Estimated by a model fitted to DFT

RhSi(111) [P2_13] grown on In(101) [I4/mmm] / surrogate r2SCAN+rVV10 / work per unit area to separate the interface into two free surfaces: 2.53 J/m2
WC(10-10) [P-6m2] grown on MgBr2(0001) [P-3m1] / surrogate r2SCAN+rVV10 (remark: this method failed a lab check: work of separation) / work per unit area to separate the interface into two free surfaces: 0.31 J/m2